Values estimated by a neural network for real and hypothetical materials

- TiNbSbO6 [Pna21, orthorhombic]: ML-r²SCAN+U formation energy from the elements -2.66 eV atom⁻¹
- Pnma YF3(010) on Fm-3m MgS(100): ML-r²SCAN+rVV10 with HSE06 band edges band offset VBM(YF3) − VBM(MgS) -5.27 eV
- CdSc2TiS6 [R-3, rhombohedral]: ML-HSE06 estimated band gap 1.65 eV
- Mg-ended cubic perovskite-structured KMgF3(001) covered by CoAl(110): ML-r²SCAN+rVV10 with HSE06 band edges n-type Schottky barrier 4.51 eV
- Ru(0001)/phosphorene monolayer contact: ML-r²SCAN+rVV10 work of separation without relaxation 3.80 J m-2
- RuPt on amorphous HfO2: ML-r2SCAN (remark: a learned potential made the glass; this method failed a lab check) effective work function 4.81 eV
- Ni2PdF6 [P-31m, trigonal]: ML-HSE06 estimated band gap 4.01 eV
- Fe(100)/GaSe monolayer contact: ML-r²SCAN+rVV10 with HSE06 band edges (remark: this method failed a lab check) n-type Schottky barrier 0.99 eV
- SrCa3Hf2Mg6Zr12 [C2/m]: ML-r²SCAN+rVV10 shear elastic modulus 29.7 GPa
- MgGeO3 [Pbca, orthorhombic], K dopant on a Mg site, under the most favorable growth conditions for the defect: ML-r²SCAN with HSE06 band edges (remark: further charges may be stable) ΔHf (EF = E_VBM + Eg/2) 3.02 eV
- amorphous GeSbTeSe (atomic ratio Ge:Sb:Te:Se = 6:13:68:13): ML-r²SCAN+D3 (remark: a learned potential made the glass) formation energy E_f 0.03 eV atom⁻¹
- Cs2LiYF6 [Fm-3m, cubic], (111) facet: ML-r2SCAN surface energy σ 0.31 J m-2
- Cr2MnAg [P4mm]: ML-r2SCAN formation energy from the elements 0.11 eV atom⁻¹
- La13Gd3O24 [C2]: ML-HSE06 high-frequency relative permittivity 3.73
- amorphous GeTeSe (atomic ratio Ge:Te:Se = 39:33:28): ML-r²SCAN with HSE06's shift (remark: a learned potential made the glass; this method failed a lab check) estimated Tauc band gap 0.69 eV
- Ti2TaON2 [Pmmn]: ML-r2SCAN B0 280 GPa
- ZrCo on AlGaAs2(001): ML-r²SCAN with HSE06 band edges (remark: this method failed a lab check) n-type Schottky barrier 0.69 eV
- CdSeO3 [Pnma], (010) surface: ML-r²SCAN+rVV10 surface energy σ 0.69 J m-2
- Ge(110) with a Ca5Si3 overlayer: ML-r2SCAN energy per unit interface area -0.15 J m-2
- CuCo2O4 [P21/c, monoclinic]: ML-r²SCAN+U effective mass of holes 4.8 mₑ
- R-3m LaSb5O12(10-14) on Pmc21 InGaN2(010) [wurtzite (10-10)]: ML-r²SCAN+rVV10 (remark: this method failed a lab check) ideal work of separation 1.52 J m-2
- BL V2S: ML-r²SCAN+rVV10 (remark: this method failed a lab check) W_sep 0.518 J m-2
- Ag2GaAlS4 [I-4, tetragonal], interstitial Mo atom, under the most favorable growth conditions for the defect: ML-r²SCAN with HSE06 band edges (remark: further charges may be stable) ΔHf (EF = E_VBM + Eg/2) 3.43 eV
- TiZn2 on AlGaN2(10-10): ML-r2SCAN energy per unit interface area 0.34 J m-2